# Neural-network predictions for materials that may not exist (not calculations)

With ML-r²SCAN+rVV10, we obtain for Ag₄HfSe₄ in C2/c (temperature: 300 K) a Γ_4ph as a percentage of Γ_total for heat-carrying phonons of 29.

Calculations on YZrAlO₅ in P3₁ (temperature: 300 K) with ML-r²SCAN yield a Γ_4ph as a percentage of Γ_total for heat-carrying phonons of 7.